Machine-learning estimates, not calculations

Ti<sub>2</sub>AlN(0001) [P6<sub>3</sub>/mmc] on top of BiOBr(001) [P4/nmm] / surrogate r²SCAN+rVV10 (remark: this method failed a lab check: work of separation) / work of separation 1.56 J/m^2
Pnma Pt3Ge2(100) on R-3m PtTe(0001) / surrogate r²SCAN+rVV10 / work of separation 1.56 J/m^2
CuAlTe<sub>2</sub>(110) [I-42d] on top of ScAlN<sub>2</sub>(110) [Pmc2<sub>1</sub>] [wurtzite (10-10)] / surrogate r²SCAN+rVV10 / work of separation 1.1 J/m^2
C(0001) [P6<sub>3</sub>/mmc] on top of Zr(0001) [P6<sub>3</sub>/mmc] / surrogate r²SCAN+rVV10 / work of separation 1.51 J/m^2
P63/mmc Pm(0001) on F-43m ThNiSn(110) / surrogate r²SCAN+rVV10 (remark: this method failed a lab check: work of separation) / work of separation 2.39 J/m^2
P42/mnm TaO2(110) on Fm-3m ErAs(100) / surrogate r²SCAN+rVV10 / work of separation 1.4 J/m^2
SmSI(0001) [R-3m] on top of Ge<sub>4</sub>As<sub>2</sub>Te<sub>7</sub>(0001) [R-3m] / surrogate r²SCAN+rVV10 / work of separation 0.19 J/m^2
YPd<sub>3</sub>(100) [Pm-3m] on top of MoSe<sub>2</sub>(0001) [P6<sub>3</sub>/mmc] / surrogate r²SCAN+rVV10 (remark: this method failed a lab check: work of separation) / work of separation 1.19 J/m^2
SrH<sub>2</sub>(100) [Pnma] on top of CaGeN<sub>2</sub>(110) [I-42d] / surrogate r²SCAN+rVV10 / work of separation 1.3 J/m^2
CaCrO<sub>4</sub>(100) [I4<sub>1</sub>/amd] on top of AlN(10-10) [P6<sub>3</sub>mc] / surrogate r²SCAN+rVV10 / work of separation 0.94 J/m^2
NbRu(101) [P4/mmm] on top of K<sub>2</sub>S<sub>3</sub>(110) [Cmc2<sub>1</sub>] / surrogate r²SCAN+rVV10 (remark: this method failed a lab check: work of separation) / work of separation 1.82 J/m^2
K(110) [Im-3m] on top of Nb<sub>21</sub>S<sub>8</sub>(110) [I4/m] / surrogate r²SCAN+rVV10 / work of separation 0.82 J/m^2